Machine-learning estimates, not calculations

With ML-predicted DFT-HSE06, we obtain for Al on Zr's site next to interstitial vanadium (V, which isn't a vacancy) in monoclinic ZrO2 [P21/c] (remark: shallow levels aren't counted) an E(0/−1) - E_VBM of 4.4 eV. With ML-predicted HSE06, we obtain for a complex of Sb at a site normally held by Al and the Zr_Al substitutional defect at nearest-neighbour separation in α-Al2O3 (remark: shallow levels aren't counted) a thermodynamic charge transition level (0/-1) from the valence band of 6.29 eV. With ML-predicted HSE06, we obtain for a nearest-neighbor pair of a Na_i interstitial and a Cl interstitial in diamond cubic Si [Fd-3m] (remark: shallow levels aren't counted) a thermodynamic +2/+1 level above the valence band of 0.7 eV. Calculations on the F-on-P substitution directly beside the In-on-Ga substitution in zinc-blende GaP with ML-HSE06 (remark: shallow levels aren't counted) yield a position of the 0/-2 level above the VBM of 1.93 eV. Calculations on a single Cu interstitial immediately neighbouring an extra Cr atom between lattice sites in Hf0.5Zr0.5O2 in hafnia's polar orthorhombic form, with Hf and Zr in alternate (001) planes with ML-predicted HSE06 (remark: shallow levels aren't counted) yield a E(0/-1) − E_VBM of 4.76 eV. Calculations on a complex of lanthanum replacing a gallium atom and substitutional molybdenum on the gallium sublattice in β-Ga2O3 [C2/m] with ML-estimated HSE06 (remark: shallow levels aren't counted) yield a ε(+2/+1) above the valence band maximum of 2.04 eV. Calculations on Mg on Ge's site next to interstitial N in argutite (GeO2) with estimated HSE06 (remark: shallow levels aren't counted) yield a transition level above valence band (+1/0) of 1.43 eV. Calculations on a nearest-neighbor pair of a Re atom occupying a Zn site and Br at an O site in wurtzite ZnO [P63mc] with surrogate HSE06 (remark: shallow levels aren't counted) yield a transition level above valence band (+2/+1) of 2.41 eV. With surrogate HSE06, we obtain for a single Se atom replacing C in the first coordination shell of B substituting for C in 4H-SiC (remark: shallow levels aren't counted) a ε(+1/0) above the valence band maximum of 2.85 eV. With ML-estimated HSE06, we obtain for Ca on Al's site next to Re on Al's site in wurtzite AlN [P63mc] (remark: shallow levels aren't counted) a transition level above valence band (0/-1) of 3.83 eV. Calculations on a nearest-neighbor pair of lanthanum substituting for silicon and fluorine on the oxygen site in hafnon, HfSiO4 with ML-HSE06 (remark: shallow levels aren't counted) yield a 0/-2 ionization level above the VBM of 5.91 eV. With estimated HSE06, we obtain for Ag on Mo's site next to Ti on Mo's site in 2H-MoS2 (remark: shallow levels aren't counted) a transition level above valence band (0/-1) of 0.07 eV. Calculations on a nearest-neighbor pair of a Cl_i interstitial and Sr substituting for Ti in anatase (TiO2) with ML-estimated HSE06 (remark: shallow levels aren't counted) yield an energy of the +2/+1 transition above the valence band top of 0.74 eV. With ML-HSE06, we obtain for La on Cu's site next to interstitial Be in Cu2O [Pn-3m] (remark: shallow levels aren't counted) a transition level above valence band (+3/+2) of 0.12 eV. Calculations on F on As's site next to N on As's site in zinc-blende GaAs [F-43m] with ML-predicted HSE06 (remark: shallow levels aren't counted) yield a ε(0/-2) referenced to the valence band edge of 1.31 eV. Calculations on the P_Te-Si_Zn complex in ZnTe [F-43m] with surrogate HSE06 (remark: shallow levels aren't counted) yield a thermodynamic +1/-1 level above the valence band of 1.58 eV. Calculations on interstitial Be next to interstitial Cu in baddeleyite-type HfO2 with estimated HSE06 (remark: shallow levels aren't counted) yield an energy of the -1/-3 transition above the valence band top of 5.65 eV. With surrogate HSE06, we obtain for O-site Br complexed with vanadium at an interstitial site in wurtzite BeO [#186] (remark: shallow levels aren't counted) a (+2/+1) charge transition level above the VBM of 5.82 eV. Calculations on a V_Ga vacancy paired with a Be_i interstitial in wurtzite GaN [P63mc] with ML-predicted HSE06 (remark: shallow levels aren't counted) yield a thermodynamic +2/+1 level above the valence band of 0.02 eV. With estimated HSE06, we obtain for one Cr atom in an interstitial position with one Te atom in place of a host N atom as its nearest neighbour in beta-Si3N4 [P63/m] (remark: shallow levels aren't counted) a E(+3/+2) − E_VBM of 0.79 eV. Calculations on a complex of substitutional Li on the Zn sublattice and Mn at an In site in crystalline InGaZnO4, with Ga and Zn ordered in rows with ML-estimated HSE06 (remark: shallow levels aren't counted) yield a ε(0/-1) referenced to the valence band edge of 1.31 eV. Calculations on the Fe_i defect adjacent to Hf occupying one Si site in alpha-quartz SiO2 [P3221] with estimated HSE06 (remark: shallow levels aren't counted) yield an energy of the 0/-1 transition above the valence band top of 7.31 eV. Calculations on Ca on the In sublattice in the first coordination shell of substitutional As on the In site in cubic InP [F-43m] with ML-estimated HSE06 (remark: shallow levels aren't counted) yield a position of the +1/0 level above the VBM of 0.88 eV. Calculations on substitutional Ge on the Al sublattice paired with Sr at a La site in rhombohedral LaAlO3 with ML-HSE06 (remark: shallow levels aren't counted) yield a transition level for 0/-1 relative to the VBM of 5.11 eV.